A fitted model's guesses for possibly hypothetical materials (not calculations):

At the ML-r²SCAN+rVV10 with HSE06 band edges level, Cmcm Gd3NbO7(100) on P6322 BaAl2O4(10-10), fit 2 (remark: 4f levels left out) shows a barrier height for holes going from Gd₃NbO₇ to BaAl₂O₄ of 0.5 eV.